Rough figures, taken from calculations and perturbed at random.

The approximate HSE prediction for the energy of segregation from the silicon interior to the interface of substitutional C on the Si site at the GaP/Si(001) interface (1.69×10¹⁴ atoms/cm²) is about -0.4 eV.
Modelling the interface of GaN with Ga₀.₅Al₀.₅N on a (0001) Al₀.₁₈₇₅Ga₀.₈₁₂₅N substrate with approximate HSE06+SOC, one finds that the conduction-band edge of Al₀.₅Ga₀.₅N above that of GaN is 0.60 eV.
The hole Schottky barrier that approximate r2SCAN with HSE06 band edges assigns to LaZn₄ in contact with GaN(0001) (remark: this method failed its lab check) is about 2.11 eV.
Evaluating the ε(2+/0) − Ev for a pair made of a N dopant on a P site and a P-on-In antisite defect in zinc-blende InP with approximate r²SCAN gives 0.36 eV.
Modelling ZrS3 on WSe2 with approximate r2SCAN+rVV10 with HSE06 band edges, one finds that the conduction-band edge of ZrS₃ above that of WSe₂ is about -1.29 eV.
The change in the band-edge discontinuities (Ge side minus Si side) for Pb incorporated on Ge or Si sites at the boundary between the Ge layer and the underlying Si(111) (1.95×10¹⁴ atoms/cm²), according to approximate r²SCAN, is about 0.0 eV.
Estimated diffusion barrier in the (1 0 0) plane (upper limit) for diffusion of O-site N via O vacancies in monoclinic HfO₂ (q=-1) (approximate r²SCAN): about 3.47 eV.
